Machine-learning estimates, not calculations

compound, space group, case, functional, binding energy at E_F = mid-gap [eV]
4H-SiC, P63mc, substitutional K on the Si sublattice beside Be replacing a Si atom, ML-estimated HSE06, 0.77